Formula & Theory & Remark & Result \\
\hline
YGe–O-terminated diamond(110) interface & ML-DFT (r2SCAN) & - & interface energy E$_{int}$ -3.65 J m⁻² \\
amorphous Ti63Ni29Ga8 & ML-DFT (r2SCAN) & a learned potential made the glass & ΔE$_f$ -0.22 eV atom⁻¹ \\